Rough figures, taken from calculations and perturbed at random

## ferroelectric orthorhombic HfO₂, Mg-Mg pair (Mg_Hf–Mg_Hf)
approximate hybrid DFT (HSE06) results
remark: the host may rearrange around Mg_Hf–Mg_Hf(0)
(0/2-) CTL above the VBM: 1 eV

## 4H-SiC [P6₃mc, #186], S-O pair (S_C–O_C)
approximate hybrid DFT (HSE06) results
E_bind for O_C (q = 0) + S_C (q = +2) → (O_C-S_C) (q = +2) (positive = bound): 0.87 eV

## Si₂N₂O [Cmc2₁, #36], vacancy-O pair (V_N–O_N)
approximate hybrid DFT (HSE06) results
(0/-) CTL below the CBM: 1.54 eV

## AlN [P63mc], W migration by the interstitial mechanism, wurtzite, charge +2, unpaired electrons: 2
approximate DFT (r2SCAN) results
migration barrier in the (0 0 1) plane: 1.34 eV

## hexagonal BN, C at the B position
approximate hybrid DFT (HSE06) results
(0/-) CTL below the CBM: 0.37 eV

## corundum (Al₂O₃), Ge-Ca pair (Ge_Al–Ca_Al)
approximate hybrid DFT (HSE06) results
E_bind for Ca_Al (q = -1) + Ge_Al (q = -1) → (Ca_Al-Ge_Al) (q = -2) (positive = bound): -0.4 eV

## InGaZnO₄ [P2/m, #10], Si-N pair (Si_Ga–N_O), alloy with ordered site occupancy
approximate hybrid DFT (HSE06) results
(2+/+) CTL above the VBM: 0.51 eV

## monoclinic ZrO₂, Sc-Hf pair (Sc_Zr–Hf_Zr)
approximate hybrid DFT (HSE06) results
remark: the host may rearrange around Sc_Zr(+1)
E_bind for Hf_Zr (q = 0) + Sc_Zr (q = +1) + h⁺ → (Hf_Zr-Sc_Zr) (q = +2) (positive = bound): 0.25 eV

## beta-Ga2O3 [C2/m], Be on Ga's site next to Ti on Ga's site
approximate hybrid DFT (HSE06) results
E_bind for neutral defects (positive = bound): 3.14 eV

## HfZrO4 [Pc], F on O's site next to interstitial O, an ordered alloy
approximate hybrid DFT (HSE06) results
remark: the host may rearrange around F_O–O_i(+2); the host may rearrange around F_O–O_i(+1)
(2+/+) CTL above the VBM: 0.73 eV

## alpha-quartz SiO₂ [P3₂21, #154], Li-B pair (Liᵢ–B_Si)
approximate hybrid DFT (HSE06) results
(+/0) CTL below the CBM: 7 eV

## LaAlO₃ [R-3c, #167], diffusion of interstitial Ga, rhombohedral, q=+3
approximate DFT (r2SCAN) results
migration barrier along [1 2 -1]: 0.16 eV